formula & space group & functional & density [g/cm³] \\
\hline
ScAl$_{4}$GeRh$_{7}$Au & Pmmn & ML-r2SCAN meta-GGA & 9.7 \\
CuCs$_{2}$P & Cmcm & ML-r²SCAN+rVV10 & 4.66 \\
Au$_{2}$Cu$_{3}$Sr & P6/mmm & ML-r2SCAN meta-GGA & 10.4 \\
BiU$_{2}$As & P$\bar{6}$m2 & ML-r²SCAN+rVV10 & 11.3 \\